To the reader: each result here is what a machine-learned model estimates the named functional would give, not a calculation or measurement. Some random noise has been added.

As for the Zn_i defect trapped by a dopant-vacancy complex of composition In2V in diamond cubic Si (#227), the interstitial trapping energy (energy before capture minus energy after, neutral charge states throughout) with ML-predicted DFT-HSE06 comes out at about 2.9 eV.
Going by ML-predicted DFT-HSE06, the pair dissociation energy (energy needed to split the neutral pair into isolated neutral defects) for a pair of adjacent defects in ML WSe2 comprising one Fe atom adsorbed on the sheet and substitutional Ru on the W site should be about 2.5 eV.
Modelling the Ca(111)/TiN(110) stack with a sheet density of 5.9e14 H atoms per cm² between the layers (remark: not checked against measurements) with ML-predicted DFT-r2SCAN, one finds that the work of adhesion (energy per area to part the interface into relaxed surfaces, leaving the impurity where the energy is lower) is 2.7 J m⁻².
The impurity-modified work of separation that ML-predicted r²SCAN+rVV10 assigns to W(110) on N-terminated ε-TaN-type TaN(11-21) with 3.6e14 Ti atoms per square centimetre where the two meet (remark: this method has passed no lab check, and failed one on pairs that react) is 3.3 J m⁻².
The ML-predicted r²SCAN+rVV10 relaxed film-substrate work of separation for the interface between Rh(001) and tetragonal zirconia-type HfO2(001) containing Mg impurities at 7.9e14 cm⁻² (remark: this method failed a lab check: a work of adhesion's change between two substrates) is 2.09 J m⁻².
Going by ML-predicted DFT-HSE06, the Eb for neutral pair from neutral constituents (positive means attraction) for Br on a lattice site next to Mn on a lattice site (Br_Si–Mn_Si) in diamond cubic silicon should be about 1.7 eV.
Property: binding energy (positive if they attract) (between neutral defects); system: nickel in an interstitial position neighboring fluorine incorporated on the oxygen sublattice in cassiterite (tin(IV) oxide); ML-predicted DFT-HSE06 value: 0.0 eV.
With exchange and correlation described by ML-predicted DFT-HSE06, the E_bind (neutral defects, isolated defects minus complex) for F on Sb's site next to interstitial Fe in zinc-blende GaSb (F-43m) is 2.24 eV.
The ML-predicted DFT-HSE06 E_bind for neutral defects (positive means attraction) for a vacancy on the Ge sublattice next to Ge-site As in zincblende Si₀.₅Ge₀.₅ (atomically ordered alloy) is 1.48 eV.
ML-predicted DFT-r2SCAN segregation energy per atom (most stable interface position minus a position inside the semiconductor) for the N_Ge substitutional defect sitting between the V film and the Ge(001) surface (remark: an idealized interface): -4.47 eV.
Density functional theory with ML-predicted DFT-r2SCAN puts the best-site segregation energy (interface minus semiconductor interior) for Li at an interstitial site at the interface between Hf5Ge3 and Si(111) (remark: an idealized interface) at about -1.03 eV.
[ML-predicted DFT-HSE06] The binding energy (positive if they attract) (between neutral defects) for an In-for-W substitution next to a Se vacancy defect (InW–VSe) in 2H-tungsten diselenide is 1.5 eV.
Applied to substitutional rhenium on the aluminum site adjacent to a zirconium interstitial defect in aluminium nitride, ML-predicted DFT-HSE06 gives the Eb for neutral defects (isolated defects minus complex) as 2.12 eV.
At the ML-predicted r²SCAN+rVV10 level, the relaxed adhesion energy (work per area to split the interface, minimized over which surface keeps the impurity) for a layer of Pt(111) on a substrate of RuO2(110) with a sheet density of 5.1e14 H atoms per cm² sandwiched between them (remark: this method has passed no lab check, and failed one on pairs that react) is 1.2 J m⁻².
Result for the Rh(111)-on-CaCO3(10-14) interface carrying Mg at a coverage of 1/3 ML (remark: this method failed a lab check: a work of adhesion's change between two substrates), ML-predicted r²SCAN+rVV10 level, relaxed separation energy per unit area: 1.03 J m⁻².
